{"compound": "Na2Pt2O5(001) surface", "space_group": "P21/m, No. 11", "method": "ML-r2SCAN", "ionization potential [eV]": 2.19}
{"compound": "Gd3LuO6(10-11) surface", "space_group": "R-3, No. 148", "method": "ML-r2SCAN+rVV10", "ionization potential [eV]": 4.66}
{"compound": "Mo2SiO6(211) surface", "space_group": "P42/mnm, No. 136", "method": "ML-r2SCAN", "ionization potential [eV]": 5.45}
{"compound": "Cu6GeMoS8(21-30) surface", "space_group": "P63mc, No. 186", "method": "ML-r2SCAN+rVV10", "ionization potential [eV]": 5.09}
{"compound": "Ag47BiS24", "space_group": "Amm2", "system": "(100) surface", "method": "ML-r2SCAN", "ionization potential [eV]": 5.38}
{"compound": "Sr11Pb4W3N12(11-20) surface", "space_group": "R3, No. 146", "method": "ML-r2SCAN+rVV10", "ionization potential [eV]": 2.69}
{"compound": "antifluorite Ca2Ge(100) surface", "method": "ML-r2SCAN", "ionization potential [eV]": 2.78}
{"compound": "Ga3Al3O8(001) surface", "space_group": "P-1, No. 2", "method": "ML-r2SCAN", "ionization potential [eV]": 6.26}
{"compound": "K3La3HfS8(01-18) surface", "space_group": "R-3m, No. 166", "method": "ML-r2SCAN+rVV10", "ionization potential [eV]": 5.00}
{"compound": "KNaPtO2(100) surface", "space_group": "P213, No. 198", "method": "ML-r2SCAN+U+rVV10", "ionization potential [eV]": 2.74}
{"compound": "K2PtRh2Se6(001) surface", "space_group": "C2/m, No. 12", "method": "ML-r2SCAN+rVV10", "ionization potential [eV]": 2.07}
{"compound": "Sc2SiSnO7", "space_group": "Immm", "system": "(015) surface", "method": "ML-r2SCAN", "ionization potential [eV]": 6.95}
{"compound": "KGeH3", "space_group": "R3m", "system": "(11-20) surface", "method": "ML-r2SCAN+rVV10", "ionization potential [eV]": 4.42}
{"compound": "ZnAlAsS(-221) surface", "space_group": "P1, No. 1", "method": "ML-r2SCAN", "ionization potential [eV]": 5.75}
{"compound": "BRhF6(110) surface", "space_group": "Fm-3m, No. 225", "method": "ML-r2SCAN", "ionization potential [eV]": 8.40}
{"compound": "MgSc2Te4(001) surface", "space_group": "P2/m, No. 10", "method": "ML-r2SCAN", "ionization potential [eV]": 4.86}